Surrogate-model predictions

At the ML-predicted DFT-HSE06 level, Mo_Ga–Re_Ga in β-gallia shows an Eb (isolated defects minus complex) for (Mo_Ga-Re_Ga)× formed from Mo_Ga× + Re_Ga× of 0.25 eV.

According to ML-estimated DFT-HSE06, Re_Al–Ti_Al in aluminium nitride (AlN) has an Eb (isolated defects minus complex) for neutral defects of 0.6 eV.